ML estimates for possibly hypothetical materials (not first-principles results)

ML-r2SCAN+U shifted to the HSE06 gap run on Ca₁₀NiCr₉O₄₀ (I4̄m2) finished: E_onset (direct absorption, α = 10/μm) = 2.96 eV
ML-r2SCAN+rVV10 shifted to the HSE06 gap run on Gd₅B₂Br₈ (P1̄) finished: E_onset (direct absorption, α = 10/μm) = 0.93 eV
ML-r2SCAN+U shifted to the HSE06 gap run on Mn2Zr3O8 (P2) finished: E_onset (direct absorption, α = 10/μm) = 5.04 eV
ML-r2SCAN+U shifted to the HSE06 gap run on BaCaCrO₄ (Pnma) finished: E_onset (direct absorption, α = 10/μm) = 4.13 eV